Estimates for ideal, clean interfaces

estimated r²SCAN+rVV10 run on cubic HoTe(100) on top of half-Heusler NbFeSb(100) (remark: this method failed a lab check: work of separation) finished: interfacial work of separation = 2.01 J m-2
estimated r²SCAN+rVV10 run on fcc Ni(111) on top of B2 TiRe(111) finished: interfacial work of separation = 4.75 J m-2